At the ML-r2SCAN+U level, trigonal ScWMoO6 (P-31c) (temp. 300 K) shows a four phonon percent of heat carrying phonons scattering of 3.03. According to ML-r²SCAN, tetragonal CoZnGa (P4/nmm) has a volume of 13.5 Å³ per atom. According to ML-r²SCAN, Ca2YSn9 (R-3m) has a unscreened plasma energy of free electrons of 4.63 eV. At the ML-r2SCAN+rVV10 level, tetragonal SrMnGe (P4/nmm) shows a lead of parallel spins over the best other order of -260 meV per magnetic atom. According to ML-HSE06 + spin-orbit coupling, the InxGa1−xN (x = 0.1875)/AlxIn1−xAs (x = 0.125) heterojunction, pseudomorphic on AlN(0001) has an estimated first layer's gap of 2.11 eV. According to ML-r²SCAN, cubic ZnCoTaAu (F-43m) has a rms Fermi velocity of 3.49 ×10⁵ m/s. According to ML-r²SCAN, triclinic Sr4Se3SO16 (P-1) has a mean longitudinal polar phonon of 39.2 meV. According to ML-r²SCAN, cubic Ag6SnWS8 (F-43m) has a zero point energy of 31.8 meV/atom.